Output of a DFT surrogate for known or invented materials:

ZnCd₇Te₈ [F4̄3m, #216], Li-for-Cd substitution by ML-DFT-HSE06 (remark: further charges may be stable) => transition level above valence band (0/-1) 0.1 eV
Nd3Mg2ScS8 [Cmcm], Mg on Sc's site by ML-DD-RSH-CAM (remark: further charges may be stable; 4f levels left out) => transition level above valence band (0/-1) 0.3 eV
Ta₂Na₈O₉ [P1̄, #2], vacant O site by ML-r2SCAN with HSE06 band edges (remark: further charges may be stable) => transition level above valence band (0/-1) 5.0 eV
Eu₂SiO₄ [I4/mmm, #139], Si interstitial by ML-r2SCAN with HSE06 band edges (remark: further charges may be stable) => transition level above valence band (0/-1) 2.1 eV
BTaO4 [I41md], N on O's site by ML-r2SCAN with HSE06 band edges (remark: further charges may be stable) => transition level above valence band (0/-1) 1.7 eV
Sn₂MgO₅ [Cmcm, #63], Fe-for-Sn substitution by ML-DFT-HSE06 (remark: further charges may be stable) => transition level above valence band (0/-1) 1.5 eV
BiY₃O₆ [P2₁, #4], F-for-O substitution by ML-DFT-HSE06 (remark: further charges may be stable) => transition level above valence band (0/-1) 3.0 eV
PtMnF₆ [R3̄, #148], Po-for-F substitution by ML-DFT-HSE06 (remark: further charges may be stable) => transition level above valence band (0/-1) 2.7 eV
Mg₂Si₂SbP₃ [C2, #5], vacant P site by ML-DD-RSH-CAM (remark: further charges may be stable) => transition level above valence band (0/-1) 1.2 eV
Zn₃S₂Se [Cc, #9], F-for-S substitution by ML-r2SCAN+rVV10 with HSE06 band edges (remark: further charges may be stable) => transition level above valence band (0/-1) 2.3 eV
SbI3 [R-3], Zr on Sb's site by ML-r2SCAN+rVV10 with HSE06 band edges (remark: further charges may be stable) => transition level above valence band (0/-1) 2.1 eV
BaMo₄O₁₆P₂ [I4̄2m, #121], Nb-for-Mo substitution by ML-DD-RSH-CAM (remark: further charges may be stable) => transition level above valence band (0/-1) 3.2 eV